A fitted model's guesses for real and hypothetical materials (not first-principles results)

According to ML-r²SCAN, the (13-1) surface of Al5As3Te3 (Cm) has a surface energy σ of 0.58 J m-2.
At the ML-r²SCAN level, the (101) face of Rb4BiSb3 (P-1) shows a surface energy σ of 0.18 J m-2.
According to ML-r²SCAN+U+rVV10, the (001) face of Co9O10 (P-1) has a surface energy σ of 1.08 J m-2.
According to ML-r²SCAN+rVV10, the (001) surface of YSb3Te6 (C2/m) has a surface energy σ of 0.16 J m-2.